Surrogate-model predictions

Within estimated r2SCAN+rVV10, Pm-3m FeRh(100) on Pbcm TlF(001) (remark: this method failed a lab check: work of separation) is found to have a work of separation W_sep of 1.32 J m-2.
Within estimated r2SCAN+rVV10, Fd-3m LaNi2(111) on Fm-3m TiC(100) is found to have a work of separation W_sep of 2.23 J m-2.